Surrogate-model predictions

## I-42m Cu2ZnSiTe4 (001) deposited on F-43m GaSb (100)
surrogate r²SCAN+rVV10 results
work of separation: 1.3 J/m²

## P6/mmm YCu5 (10-10) deposited on P-62m TaN (10-10)
surrogate r²SCAN+rVV10 results
work of separation: 4.1 J/m²

## P63/mmc MoS2 (0001) deposited on P-4m2 AlInP2 (112) [zincblende (110)]
surrogate r²SCAN+rVV10 results
work of separation: 0.3 J/m²

## Pm-3m LuPd (110) deposited on Pnma Co2Si (101)
surrogate r²SCAN+rVV10 results
work of separation: 3.7 J/m²

## Pm-3m Ni3Ge (100) deposited on Fm-3m Ni (111)
surrogate r²SCAN+rVV10 results
work of separation: 4.6 J/m²

## P6/mmm HfB2(10-11) on P63/mmc Hf3Al3C5(0001)
surrogate r²SCAN+rVV10 results
work of separation: 3.2 J/m²

## P-3m1 TiSe2 (0001) deposited on P41212 SiO2 (001)
surrogate r²SCAN+rVV10 results
remark: this method failed a lab check: work of separation
work of separation: 0.3 J/m²

## I4/mmm SrGa4 (112) deposited on Pm-3m ZrIr3 (100)
surrogate r²SCAN+rVV10 results
work of separation: 4.1 J/m²

## Si-terminated W5Si3 (110) covered by Ru (0001)
surrogate r²SCAN+rVV10 results
remark: this method has passed no lab check, and failed one on pairs that react
work of separation: 4.4 J/m²

## P4/mmm TiAl(101) on Fm-3m Al(110)
surrogate r²SCAN+rVV10 results
work of separation: 2.7 J/m²

## Fm-3m ScSb (100) deposited on P-4m2 InGaAs2 (001) [zincblende (100)]
surrogate r²SCAN+rVV10 results
remark: this method failed a lab check: work of separation
work of separation: 1.3 J/m²

## I4/mmm MoSi2 (001) deposited on Cmce Ga (111)
surrogate r²SCAN+rVV10 results
work of separation: 2 J/m²

## Re(0001) on Ca-ended CaSnO3(010) (orthorhombic perovskite structure)
surrogate r²SCAN+rVV10 results
remark: this method failed a lab check: a work of adhesion's change between two substrates
work of separation: 1.3 J/m²

## P63/mmc ZrNi3(0001) on P63/mmc Nb4AlC3(0001)
surrogate r²SCAN+rVV10 results
work of separation: 4.5 J/m²

## I4/mmm TiAl3(101) on P63/mmc MoTe2(0001)
surrogate r²SCAN+rVV10 results
remark: this method failed a lab check: work of separation
work of separation: 0.8 J/m²

## P-3m1 La2O2S(01-11) on R-3m NaLuS2(10-14)
surrogate r²SCAN+rVV10 results
work of separation: 1.2 J/m²